Values estimated by a neural network (not simulated directly).

1. C3 Re1 W2 (P-62c), neutral W vacancy, W-rich: ML-r²SCAN formation energy 5.2 eV
2. H1 N1 Na2 O3 S1 (Pccn): ML-r²SCAN+U and HSE06 electronic permittivity 2.3
3. amorphous Si63Al26Sr11 oxynitride with 9% N: an ML model of a learned potential density 2.7 g/cm³
4. Cd2 Nd2 Sb1 Se9 Sr1(210) surface (P2<sub>1</sub>2<sub>1</sub>2<sub>1</sub>): ML-r²SCAN+rVV10 surface energy 0.6 J/m²